Machine-learning estimates for real and hypothetical materials.

ML-r²SCAN run on crystalline V3Sb deposited on a-HfO2 (remark: a learned potential made the glass) finished: unrelaxed work of separation = 2.4 J/m²
ML-r²SCAN+rVV10 run on Pbcn W2C(101) on R-3m CaGa2As2(11-20) (remark: this method failed a lab check) finished: work of separation = 2.6 J/m²
ML-r²SCAN run on Zr5B6 (Cmmm), neutral B vacancy, B-rich finished: defect formation energy = 2.7 eV
ML-r²SCAN+rVV10 with HSE06 band edges run on NbRh3(111)/hexagonal CdSe(10-10) (remark: this method failed a lab check) finished: electron barrier = 0.0 eV
ML-r²SCAN run on Sc3Co2Ga7 (#166) finished: plasma frequency = 2.7 eV
ML-r²SCAN run on Ca3W deposited on a-Al2O3 (remark: a learned potential made the glass) finished: unrelaxed work of separation = 2.8 J/m²
ML-r²SCAN run on Zr2Nb3Al (#164) finished: energy of formation = -0.1 eV per atom
ML-r²SCAN with HSE06 band edges run on InN (P63mc), interstitial Zn, in the growth that favours it most (remark: further charges may be stable) finished: formation energy with Fermi level in mid gap = 0.5 eV
ML-r²SCAN+rVV10 with HSE06 band edges run on La6HgGe2S14 (#143), Sn_Ge center (remark: further charges may be stable) finished: transition level above valence band (+1/0) = 0.2 eV
ML-HSE06 + SOC run on GaAs/Zn0.8125Mg0.1875S0.1875Se0.8125 heterostructure on InP(001) (remark: this method failed a lab check) finished: electron barrier from the first layer into the second = 0.4 eV
ML-r²SCAN+rVV10 run on Cs2OsO2Cl4 (#139), temperature: 300 finished: mean lattice thermal conductivity with one isotope of each element at 300 K by the Boltzmann equation in r2SCAN = 0.7 W/(m K)
ML-GGA-PBEsol run on Ta6Fe (R-3) finished: shear modulus = 62 GPa